Compound  Functional  Interface dipole [eV]
cubic ScAuSn(110) on hexagonal MoTe2(0001), lattice match 2  ML-r2SCAN+rVV10  0.06
trigonal MgI2(0001) on SnGeO4(112) (I41/a), lattice match 2  ML-r2SCAN+rVV10  -0.36
L10 MnPt(110) on orthorhombic PbO(100)  ML-r2SCAN+rVV10  1.48
hexagonal TiSe(10-10) on trigonal CaMg2Bi2(0001)  ML-r2SCAN+rVV10  0.31
R-3c Fe2O3(0001) on C2/c ZnSiO3(100)  ML-r2SCAN+rVV10  -0.48
β-KBiS2(10-14) on cubic LaAlO3(110)  ML-r2SCAN+rVV10  -0.58
monoclinic NdS2(100) on chalcopyrite CaGeN2(001)  ML-r2SCAN+rVV10  1.26
cubic FeCo(110) on α-GaGeTe(0001)  ML-r2SCAN+rVV10  0.85
tetragonal LaOF(001) on tetragonal HfO2(001)  ML-r2SCAN+rVV10  -0.79
cubic NbO(110) on NaCl-type LuN(100)  ML-r2SCAN+rVV10  -0.18
tetragonal InGaP2(112) [zincblende (110)] on tetragonal CuInS2(110)  ML-r2SCAN+rVV10  -0.10
orthorhombic InGaN2(100) [wurtzite (11-20)] on palmierite-type Ba3V2O8(0001)  ML-r2SCAN+rVV10  3.19